Surrogate-model predictions

## monoclinic HfO₂ (P2₁/c), Mg_Hf–Lu_Hf complex
surrogate HSE06 results
remark: shallow levels aren't counted
(-1/-3) defect level below the bottom of the conduction band: 4.01 eV